These calculated values have been blurred a little, so none is exact.

The approximate DFT (r2SCAN) result for the segregation energy (from the interior of Si0.75Ge0.25) of Pb_Ge or Pb_Si at the Si$_{0.75}$Ge$_{0.25}$/Si(110) interface (0.6×10¹⁴ cm⁻²) (remark: the alloy is an ordered stand-in) is about -0.10 eV.
For migration of the Pd$_{\mathrm{Cu}}$–V$_{\mathrm{Cu}}$ pair in copper (Cu) (Fm-3m, no. 225, fcc), the activation energy of diffusion expected from approximate DFT (r2SCAN) is 2.1 eV.
Approximate hybrid DFT (HSE06) predicts the binding energy (positive if they attract) (between neutral defects) for Ga on Zn's site next to a vacancy of Zn in wurtzite ZnO (P63mc) to be 2.09 eV.
For the hole barrier from the first layer into the second for the interface of AlSb with Al$_x$Ga$_{1-x}$Sb (x = 0.6875), pseudomorphic on InAs(001), the approximate HSE06 + SOC value is -0.19 eV.
The approximate hybrid DFT (HSE06) prediction for the top of the highest hop in which the guest moves of As migration by the vacancy mechanism in Ge (Fd-3m, diamond-cubic, on Ge's site, paired with a vacancy of Ge, charge -2, unpaired electrons: 1) (remark: At the lowest form or the saddle a carrier is only weakly bound, and spreads over much of the supercell; The program warned of excitonic_instability at the lowest form or on the highest hop, so an electronic state may not be the lowest) is 1.0 eV.
The approximate r²SCAN with HSE06 band edges data give the hole barrier for a Pt$_2$Si/Ga$_2$AsSb(001) Schottky junction (remark: this method failed a lab check: a barrier's change between two contacts on one III–V crystal; this method failed a lab check: a barrier's change between two nitrides or other such compounds on Si or Ge) as about 0.16 eV.
For migration of the helium interstitial in rhodium (Rh) (Fm-3m, no. 225, fcc), we find the approximate DFT (r2SCAN) migration barrier (in all three dimensions) to be 0.0 eV.
The metastable transition level below conduction band (-3/-4) that approximate hybrid DFT (HSE06) assigns to the yttrium–tantalum complex (Y$_{\mathrm{Hf}}$–Ta$_{\mathrm{Hf}}$) in ordered Hf$_{0.5}$Zr$_{0.5}$O$_2$ (Pc, no. 7, chemically ordered alloy) (remark: some electrons of Ta_Hf–Y_Hf(-4) may be the host's own) is 0.88 eV.
The approximate hybrid DFT (HSE06) migration barrier (in all three dimensions) for migration of the Si$_{\mathrm{Zn}}$–V$_{\mathrm{Zn}}$ pair in zinc telluride (ZnTe) (F-43m, no. 216, zinc-blende, q = 0) is about 2.09 eV.
What does approximate HSE06 + SOC give for the electron barrier from the first layer into the second of In0.5625Al0.4375P/Al0.6875Ga0.3125As on GaAs(001)? 0.16 eV.
In approximate hybrid DFT (HSE06), the metastable transition level below conduction band (+1/0) associated with silicon replacing boron (Si$_{\mathrm{B}}$) in cubic boron nitride is 0.34 eV.
We consider Br as an interstitial at the interface of Ge on Si(110) (1.59×10¹⁴ per cm²) (remark: another sort of site lies lower), for which the approximate DFT (r2SCAN) segregation energy (from the interior of Si) is -0.22 eV.
Applied to the vacancy–magnesium complex (V$_{\mathrm{In}}$–Mg$_{\mathrm{Zn}}$) in IGZO (InGaZnO$_4$) (P2/m, no. 10, chemically ordered alloy) (remark: Mg_Zn–v_In(-3) can rearrange into a lower defect; Mg_Zn–v_In can rearrange into a lower defect), approximate DFT (r2SCAN) gives the lowest energy found relative to the nearest pair (charge -3, 4.85 Å apart) as -0.11 eV.
Using approximate DFT (r2SCAN), we find that the transition level above valence band (-2/-4) for Al on Hf's site next to Ta on Hf's site in HfZrO4 (Pc, an ordered alloy) (remark: some electrons of Al_Hf–Ta_Hf(-4) may be the host's own; Al_Hf–Ta_Hf(-4) may not be converged) is about 4.66 eV.
Our approximate r²SCAN+rVV10 with HSE06 band edges estimate of the valence offset (film less substrate) for As$_2$Te$_3$(201) with a SnTe(100) overlayer is 0.85 eV.
